A fitted model's guesses for known or invented materials (not simulated directly)

[ML-r2SCAN] crystalline Zr3ScN4/Al2O3, with 2 interfacial O atoms per nm² (remark: a learned potential made the glass; this method failed a lab check): effective work function = 3.92 eV
[ML-r2SCAN] CoW on amorphous ZrO2 (remark: a learned potential made the glass; this method failed a lab check): effective work function = 4.23 eV
[ML-r2SCAN] Ba3Au/HfO2 (remark: a learned potential made the glass; this method failed a lab check): effective work function = 3.24 eV
[ML-r2SCAN] RuSr/Al2O3 (remark: a learned potential made the glass; this method failed a lab check): effective work function = 3.29 eV
[ML-r2SCAN] Nb3Re/ZrO2, with 2 interfacial O atoms per nm² (remark: a learned potential made the glass; this method failed a lab check): effective work function = 3.89 eV
[ML-r2SCAN] largely disordered Lu on amorphous HfSiO4 with 7 O/nm² between them (remark: a learned potential made the glass; this method failed a lab check): effective work function = 3.59 eV
[ML-r2SCAN] crystalline Ni3Zn/HfSiO4 (remark: a learned potential made the glass; this method failed a lab check): effective work function = 4.78 eV
[ML-r2SCAN] largely disordered Y3Cd/ZrO2 (remark: a learned potential made the glass; this method failed a lab check): effective work function = 3.51 eV
[ML-r2SCAN] CrPt/SiO2 (remark: a learned potential made the glass; this method failed a lab check): effective work function = 4.50 eV
[ML-r2SCAN] W3Ba/Al2O3 (remark: a learned potential made the glass; this method failed a lab check): effective work function = 3.30 eV
[ML-r2SCAN] Sb on amorphous ZrO2 with 4.5 O/nm² between them (remark: a learned potential made the glass; this method failed a lab check): effective work function = 4.83 eV
[ML-r2SCAN] largely disordered BiTi/ZrO2, with 7 interfacial O atoms per nm² (remark: a learned potential made the glass; this method failed a lab check): effective work function = 3.96 eV
[ML-r2SCAN] Ru3Pt/SiO2 (remark: a learned potential made the glass; this method failed a lab check): effective work function = 4.64 eV
[ML-r2SCAN] crystalline Rh on amorphous ZrO2 (remark: a learned potential made the glass; this method failed a lab check): effective work function = 4.87 eV
[ML-r2SCAN] crystalline TiTaN2/Al2O3, with 7 interfacial O atoms per nm² (remark: a learned potential made the glass; this method failed a lab check): effective work function = 5.71 eV
[ML-r2SCAN] crystalline Zr3MoN4 on amorphous Al2O3 with 4.5 O/nm² between them (remark: a learned potential made the glass; this method failed a lab check): effective work function = 4.74 eV
[ML-r2SCAN] SbTa/Al2O3 (remark: a learned potential made the glass; this method failed a lab check): effective work function = 4.70 eV
[ML-r2SCAN] Hf3Mn/HfO2 (remark: a learned potential made the glass; this method failed a lab check): effective work function = 3.50 eV
[ML-r2SCAN] Zn3Al/SiO2 (remark: a learned potential made the glass; this method failed a lab check): effective work function = 4.03 eV
[ML-r2SCAN] crystalline HfTiC2 on amorphous ZrO2 (remark: a learned potential made the glass; this method failed a lab check): effective work function = 4.59 eV
[ML-r2SCAN] crystalline Nb3Zr/Al2O3, with 2 interfacial O atoms per nm² (remark: a learned potential made the glass; this method failed a lab check): effective work function = 3.82 eV
[ML-r2SCAN] crystalline Ti3Mo/SiO2 (remark: a learned potential made the glass; this method failed a lab check): effective work function = 3.76 eV
[ML-r2SCAN] crystalline Ti/HfSiO4 (remark: a learned potential made the glass; this method failed a lab check): effective work function = 3.92 eV
[ML-r2SCAN] OsSi/HfO2, with 7 interfacial O atoms per nm² (remark: a learned potential made the glass; this method failed a lab check): effective work function = 4.40 eV